In2O3 [R-3c], Be on In's site by ML-DFT-r2SCAN (remark: further charges may be stable) => donor level (+/0) above E_v 0.74 eV
Al3Co2La14Si5 [I4mm] by ML-DFT-r2SCAN => bulk modulus 48.7 GPa
β-Al0.75In0.5Ga0.75O3/β-(In0.125Ga0.875)2O3 interface, strained to β-Ga2O3 (−201) by an ML model of a dielectric-dependent hybrid + SOC (remark: this method failed a lab check) => conduction band offset (β-In0.25Ga1.75O3 relative to β-Al0.75In0.5Ga0.75O3) -0.24 eV
Te0.5Ti0.5OxNy glass (N/(N+O) = 0.39) by ML-r²SCAN+rVV10 (remark: a learned potential made the glass) => E-modulus 80 GPa
CsYSe2 [R-3m], at 300 K by ML-r²SCAN+rVV10 => lattice thermal conductivity κ_l in the absence of isotopic disorder 3.3 W m⁻¹ K⁻¹
Ba2InTiTe5 [Cmc21] by ML-DFT-HSE06 => estimated energy band gap 1.45 eV
amorphous Hf50Si26Sn24 oxide by ML-DFT-r2SCAN (remark: a learned potential made the glass) => total dielectric constant (electronic + ionic) 12.8
As9Ge4P3Zn8 [Cc] by ML-DFT-r2SCAN => estimated energy band gap 0.65 eV
a-Al2O3 with a Ti3Lu overlayer by ML-DFT-r2SCAN (remark: a learned potential made the glass) => work of separation with slabs frozen at the interface geometry 4.05 J/m^2
cubic Al(110)/orthorhombic NdBO3(101), coincidence cell 3 by ML-r²SCAN+rVV10 with HSE06 band edges (remark: this method failed a lab check; 4f levels left out) => electron Schottky barrier 1.97 eV
Co21Ho3La6Mg [P-3m1] by ML-DFT-r2SCAN => bulk modulus 93 GPa
In3K2RbTe6 [I4/mcm] by ML-DFT-HSE06 => estimated energy band gap 1.76 eV
fcc Ga, dilute Ag dopant by ML-DFT-r2SCAN => enthalpy of dissolution of the solute from its elemental form 0.28 eV
CsHgS [Immm] by ML-DFT-HSE06 => estimated energy band gap 1.79 eV
CdKTe3Tm [Cmcm], (010) slab by ML-r²SCAN+rVV10 (remark: 4f levels left out) => VBM depth below vacuum 3.39 eV
amorphous Al43Si34Ni23 oxide by ML-DFT-r2SCAN (remark: a learned potential made the glass) => total dielectric constant (electronic + ionic) 7.03
Ba0.5Sr0.5Hf0.5Sn0.5O3/CaHfO3 interface, strained to SrTiO3 (001) by an ML model of a dielectric-dependent hybrid + SOC (remark: this method failed a lab check) => valence band offset (Ba0.5Sr0.5Hf0.5Sn0.5O3 relative to CaHfO3) -0.27 eV
a-HfSiO4 with a HfNi overlayer, interfacial oxygen 2 nm⁻² by ML-DFT-r2SCAN (remark: a learned potential made the glass) => work of separation with slabs frozen at the interface geometry 2.61 J/m^2
cubic Au(111)/rhombohedral Zn2SiO4(21-31), coincidence cell 3 by ML-r²SCAN+rVV10 with HSE06 band edges (remark: this method failed a lab check) => electron Schottky barrier 2.37 eV
LuScB6O12 [P-4] by ML-DFT-r2SCAN => estimated energy band gap 5.04 eV
tetragonal Y2Ge2O7(001)/tetragonal CaHCl(001) by ML-r²SCAN+rVV10 (remark: this method failed a lab check) => work per unit area to separate the interface into two free surfaces 0.47 J/m^2
Ca2GeVO6 [P21/c] by ML-r²SCAN+U => effective hole mass 7.5 m0
ordered Ba0.5Ca0.5Te [C2/m] by ML-r²SCAN and r²SCAN+rVV10 => ε_s 11.8
SbBSeS3 [P21/c] by ML-DFT-r2SCAN => bulk modulus 14.4 GPa